# Neural-network predictions for known or invented materials

formula, symmetry, method, refractive index at 589 nm (along c)
NaBi2SbO6, R3, ML-r2SCAN shifted to the HSE06 gap with spin–orbit coupling, 2.27
K3Li3P2, R-3m, ML-r2SCAN shifted to the HSE06 gap, 2.77
Ge₂O₇Se, Pma2, ML-r2SCAN+rVV10 shifted to the HSE06 gap, 1.70
Aurivillius-phase Nb₂Bi₂BaO₉, -, ML-r2SCAN shifted to the HSE06 gap with spin–orbit coupling, 2.47
strontium thorium phosphide (SrThP₂), I4₁/amd, ML-r2SCAN+rVV10 shifted to the HSE06 gap, 3.38
TaKF₃Cl₃, R3m, ML-r2SCAN+rVV10 shifted to the HSE06 gap, 1.68
CaBiO3, R3, ML-r2SCAN shifted to the HSE06 gap, 2.23
scandium palladium oxide (Sc₂PdO₄), Cmce, ML-r2SCAN shifted to the HSE06 gap, 2.47
barium plutonium nitride (Ba₃PuN₄), Fmm2, ML-r2SCAN shifted to the HSE06 gap, 2.92
yttrium molybdenum nitride (YMoN₃), Cmcm, ML-r2SCAN shifted to the HSE06 gap, 3.29
SbCrO₃, C2/c, ML-r2SCAN+U shifted to the HSE06 gap, 2.47
praseodymium osmium oxide (Pr₃OsO₇), Cmcm, ML-r2SCAN shifted to the HSE06 gap, 2.41
BaHoAgTe3, Cmcm, ML-r2SCAN shifted to the HSE06 gap, 3.25
Ca2PtO3, P-3m1, ML-r2SCAN+U shifted to the HSE06 gap, 2.29
Hf₄Er₇CO₂₀, Cmcm, ML-r2SCAN shifted to the HSE06 gap, 2.04
sodium mercury hafnium fluoride (Na₂HgHfF₈), I-4, ML-r2SCAN shifted to the HSE06 gap, 1.57